Estimates from a network trained on simulations for known or invented materials (not simulated directly).

At the ML-r2SCAN+rVV10 level, K2Nb3Br9 (C2/m, #12) shows a formation energy of -1.36 eV per atom.

At the ML-HSE06 level, Ca5NbN5 (Pbcm) shows a predicted band gap of 2.49 eV.

According to ML-HSE06, RbSnCl3 (P212121) has a predicted band gap of 4.03 eV.

At the ML model of the study of adsorption in HSE06 (starting from r2SCAN+rVV10's structures) level, the ruthenium diphosphide (110) surface (C2/m, #12) shows an adsorption energy of O by HSE06 of 0.30 eV.

At the ML-r2SCAN level, crystalline Ni3Ir on amorphous ZrO2 (remark: a learned potential made the glass; this method failed a lab check) shows an effective work function of 4.67 eV.

According to ML-HSE06, the platinum diphosphide (100) surface (Pa-3, #205) (from the bulk band edges) has an ionization energy of 5.97 eV.

At the ML-r2SCAN+rVV10 level, P-3m1 SrMg2N2(0001) on R-3m GeSb2Te4(0001) (remark: this method failed a lab check) shows a work of separation of 0.47 J/m².

At the ML-rev-vdW-DF2 level, Cs3Li2AgSeS2 (Pmmn) shows a formation energy of -1.09 eV per atom.